The numbers that follow are not calculations or measurements: all are machine-learned estimates of what the specified method would give. Some random noise has been added.

Going by surrogate HSE06, the binding energy (neutral pair relative to its separate neutral parts, positive if bound) for bulk 2H-MoS2 containing the Sn-on-Mo substitution and Ta at an interstitial site as nearest neighbours should be about 2.0 eV.
With the surrogate HSE06 functional, the binding energy (cost of moving the two defects far apart, all species neutral) for the Co-on-In substitution as a nearest neighbour of a vacant P site in InP (F-43m) works out to 0.4 eV.
Estimated neutral-pair binding energy (positive when the pair is more stable than its separate neutral parts) for the first-neighbour pair formed by an interstitial Cl atom and an extra S atom between lattice sites in rutile GeO2 (surrogate HSE06): about 1.15 eV.
Note on the nearest-neighbour configuration of Pd on the W sublattice and the H-on-S substitution in monolayer WS2: binding energy (drop in energy from two distant neutral defects to one neutral pair) with surrogate HSE06 is 2.1 eV.
Here the pair binding energy for one Sr atom in place of a host Si atom and the Bi_Si substitutional defect on neighbouring sites in SiC (F-43m) (remark: all defects neutral) is given by surrogate HSE06 as 1.8 eV.
Checked the surrogate HSE06 binding energy (neutral pair relative to its separate neutral parts, positive if bound) for the nearest-neighbour pair of the H-on-O substitution and F substituting for O in rutile SnO2 and got 1.1 eV.
For the neutral-pair binding energy (positive when the pair is more stable than its separate neutral parts) of a vacancy on the O sublattice next to Mn on the Zr sublattice in monoclinic ZrO2, surrogate HSE06 yields 3.8 eV.
When a complex of interstitial O and Bi on the As sublattice at nearest-neighbour separation in AlAs (remark: all defects neutral) is treated with surrogate HSE06, the pairwise binding energy is 0.2 eV.
The neutral-pair binding energy (positive when the pair is more stable than its separate neutral parts) that surrogate HSE06 assigns to Ge occupying one Si site with an extra Pd atom between lattice sites as its nearest neighbour in SiC (F-43m) is about 0.5 eV.
According to surrogate HSE06, the defect binding energy (pair and separate parts all uncharged, positive means bound) for the 1NN complex of Re at a site normally held by Zn with the Na_Zn substitutional defect in ZnSe (F-43m) equals 2.6 eV.
According to surrogate HSE06, the neutral-state binding energy for the Ru-on-Hf substitution directly beside C on the Si sublattice in HfSiO4 (I41/amd) equals 1.3 eV.
For an interstitial C atom adjacent to Sn at a site normally held by Zn in zinc-blende ZnTe, we find the surrogate HSE06 defect binding energy (pair and separate parts all uncharged, positive means bound) to be 2.4 eV.
With the surrogate HSE06 functional, the binding energy for Zn occupying one Ce site directly beside the Fe_i defect in fluorite CeO2 (remark: all defects neutral) works out to 4.79 eV.
